The numbers that follow are not calculations or measurements: all are machine-learned estimates of what the specified method would give. Some random noise has been added.

The solute segregation energy (energy with the dopant at its preferred interface site less that with it in the semiconductor) that ML-r2SCAN assigns to the Sc interstitial at the Si(111) face beneath a layer of NbB (relaxed from COD 1511254) (remark: an idealized interface) is -2.5 eV.
For a complex of the N_i defect and the Zn-on-Si substitution at nearest-neighbour separation in silicon, we find the ML-HSE06 neutral-state binding energy to be about 1.7 eV.
Based on ML-r2SCAN, the relaxed film-substrate work of separation for IrO2(101) (rutile structure) covered first with Cl at a coverage of 0.20 ML and then with Ir(001) (remark: not checked against measurements) is estimated at 1.2 J/m2.
This section concerns an extra Co atom between lattice sites bound to a dopant-vacancy complex of composition Sn3V in Si (Fd-3m) (remark: all defects neutral), whose interstitial-to-cluster binding energy in ML-HSE06 is 2.1 eV.
As for an interstitial Mn atom and Nb substituting for Si in adjacent positions in the silicon lattice, the neutral binding energy (referenced to the two isolated neutral defects, positive if pairing is favoured) with ML-HSE06 comes out at 1.55 eV.
ML-HSE06 predicts the trap binding energy (last interstitial only, all species neutral, positive if trapped) for a single Ag interstitial attached to the vacancy-centred P2V cluster in Si (Fd-3m) to be 4.2 eV.
We report the ML-r2SCAN+rVV10 separation energy per unit area (after relaxation, impurity kept on the side that minimizes the energy) for a layer of Ir(001) on a substrate of zircon-type YVO4(100) with Zr at a coverage of 2/3 ML sandwiched between them (remark: this method failed a lab check: a work of adhesion's change between two substrates) as 2.27 J/m2.
When Ag occupying one Si site as a nearest neighbour of the La-on-Si substitution in hafnon, HfSiO4 (remark: all defects neutral) is treated with ML-HSE06, the defect-pair binding energy is 1.0 eV.
Note that the ML-r2SCAN segregation energy per dopant atom for Ru at an interstitial site at the Ca5Ge3/SiGe(110) interface (remark: an idealized interface) is -1.58 eV.
The ML-HSE06 data give the pair binding energy (neutral charge states, negative if unbound) for the first-neighbour pair formed by In at a site normally held by Si and N at a site normally held by C in 4H-SiC as about 3.6 eV.
ML-HSE06 puts the incremental binding energy (separate cluster and interstitial minus the combined complex, all neutral) for the defect in germanium made by adding interstitial Co to the Al3V cluster at 2.50 eV.
The binding energy (neutral pair relative to its separate neutral parts, positive if bound) obtained with ML-HSE06 for an interstitial Li atom and one Au atom in an interstitial position in adjacent positions in the crystalline InGaZnO4, with Ga and Zn ordered in rows lattice is 1.66 eV.
In the ML-r2SCAN description of an extra Pt atom between lattice sites at the Ge(110) face beneath a layer of ScNi2 (remark: an idealized interface), the solute segregation energy (energy with the dopant at its preferred interface site less that with it in the semiconductor) is -2.8 eV.
Applied to an extra Fe atom between lattice sites adjacent to one Ru atom in an interstitial position in monoclinic ZrO2, ML-HSE06 gives the binding energy (neutral pair relative to its separate neutral parts, positive if bound) as about 0.8 eV.
